Crystal; Theory; Work per unit area to rigidly separate the interface [J/m²]
monolayer SnS on Cr(110); ML-r2SCAN+rVV10; 4.24
monolayer PtTe2 on Cd(0001); ML-r2SCAN+rVV10; 0.57